Estimates, from a fitted model

# ML-estimated band gap E_g [electronvolts]; ML-estimated highest phonon frequency [cm-1]; ML-estimated high-frequency dielectric constant; ML-estimated formation enthalpy [eV/atom]
Nd₃BS₃Te₃ | 1.3 635 8.4 -1.6
K2Cd3(Bi4O7)4 | 2.7 621 5.2 -1.3
BaH₄F₂O₂ | 7.9 2915 2.33 -2.1
V₆Li₄Ba₂S₂O₂₅ | 2.8 1149 3.40 -2.4
Na2In2PbSe6 | 2.0 243 6.1 -0.76
Ti₃Dy₂Na₂O₁₀ | 3.4 844 4.57 -3.3
Nb₂MnCd₃O₉ | 2.5 770 4.91 -2.2
Ba2BeP2 | 1.3 567 8.1 -1.0
LaAsSe4 | 1.5 281 7.5 -1.0
Ag₅Te₂H | 0.9 710 10.4 -0.03
BiS₀.₁Te₀.₉Br | 0.66 193 10.2 -0.44
KBiSe1.96S0.04 | 0.9 176 9.5 -0.78
Cs₃Sb₀.₁Bi₁.₉Cl₉ | 3.1 297 3.49 -1.6
PdRb₂N₂ | 1.3 1132 5.0 -0.19
BaNa₂Sb₄ | 0.49 199 12.4 -0.55
Ga₄ZnSb₄Se | 0.9 247 12.6 -0.32
Ag₃As₀.₁Sb₀.₉S₃ (R3c) | 2.0 337 7.9 -0.20
KCaF₃ (potassium calcium fluoride) | 10.9 376 1.93 -3.7
Nd0.3Ca0.7B6 | 0.8 1231 8.2 -0.42
IrO₁.₄S₀.₆ | 1.4 720 9.6 -0.8
Ag₂CdGe₂S₆ | 2.4 425 5.9 -0.44
Cs₂SnBr₂.₈Cl₃.₂ | 3.6 289 2.98 -1.6
TlIO | 1.8 513 6.2 -0.66
V₂IO₅ | 1.3 948 5.6 -2.0